- Ni8N (Fm-3m): ML-r2SCAN P-wave velocity VP 6.0 km s⁻¹
- NaGaSi2Pb6O16 (P2_1): ML-r2SCAN P-wave velocity VP 4.2 km s⁻¹
- YNi4P3 (P4/mmm): ML-r2SCAN P-wave velocity VP 6.5 km s⁻¹
- Ba8Hf2Bi4Se19 (P2_1): ML-r2SCAN+rVV10 P-wave velocity VP 3.3 km s⁻¹
- La3SiIrPt2O7 (P4/nmm): ML-r2SCAN P-wave velocity VP 5.0 km s⁻¹
- La2(SeO3)3 (P6_3/m): ML-r2SCAN P-wave velocity VP 3.1 km s⁻¹
- Zr5ScFe2Ge2Sb4 (P3m1): ML-r2SCAN P-wave velocity VP 5.2 km s⁻¹
- Nb2Rh2MgSb (I-42d): ML-r2SCAN P-wave velocity VP 5.4 km s⁻¹
- FeMg2Ti3(PO4)6 (P1): ML-r2SCAN+U P-wave velocity VP 7.9 km s⁻¹
- Cr15Rh (Pm-3m): ML-r2SCAN P-wave velocity VP 6.0 km s⁻¹
- LaY2Bi6 (P6/mmm): ML-r2SCAN P-wave velocity VP 2.8 km s⁻¹
- BaIrSi2 (Cmcm): ML-r2SCAN P-wave velocity VP 4.4 km s⁻¹
- Ga3As (Pm-3n): ML-r2SCAN P-wave velocity VP 3.9 km s⁻¹
- Sr2Rh2Ru (P3m1): ML-r2SCAN P-wave velocity VP 3.6 km s⁻¹
- NaFe10Bi6Au (Fd-3m): ML-r2SCAN P-wave velocity VP 3.4 km s⁻¹
- RhSbS (Pca2_1): ML-r2SCAN P-wave velocity VP 5.6 km s⁻¹